Surrogate-model predictions

With ML-estimated r2SCAN+rVV10, we obtain for a hexagonal SrAg$_5$(0001)/fluorite CaF$_2$(110) junction (remark: this method failed a lab check: work of separation) a W$_{sep}$ of 0.72 J/m^2.
With ML-estimated r2SCAN+rVV10, we obtain for a fcc Ag(100)/TiO$_2$(110) (P4$_2$/mnm) junction (remark: this method failed a lab check: work of separation) a W$_{sep}$ of 0.82 J/m^2.
Calculations on P63/mmc Nd(0001) on P-3m1 ZrTe2(0001) with ML-estimated r2SCAN+rVV10 yield a W$_{sep}$ of 1.47 J/m^2.
Calculations on P-3m1 ZrTe2(0001) on R-3 Ba2BiSbO6(10-11) with ML-estimated r2SCAN+rVV10 (remark: this method failed a lab check: work of separation) yield a W$_{sep}$ of 0.34 J/m^2.